Neural-network predictions for known or invented materials (not first-principles results).

Crystal, Symmetry, System, Method, Remark, Result
β-Al0.5In0.5GaO3/β-Al0.25Ga1.75O3 on β-Ga2O3(001), -, -, an ML model of a dielectric-dependent hybrid+SOC, this method failed a lab check, hole barrier from the first layer into the second 0.22 eV
α-Ga₂O₃(0001) contacted by Mg₂La, -, -, ML-r2SCAN with HSE06 band edges, this method failed a lab check, electron barrier -0.15 eV
Si7GeSe8S8, Pmma, O on Se's site, ML-r2SCAN+rVV10 with HSE06 band edges, further charges may be stable, transition level above valence band (0/-1) 2.69 eV
"junction between ZnTe and GaP₀.₁₂₅Sb₀.₈₇₅, coherently strained to (001)-oriented ZnTe", -, -, ML-HSE06+SOC, this method failed a lab check, electron barrier from the first layer into the second -0.71 eV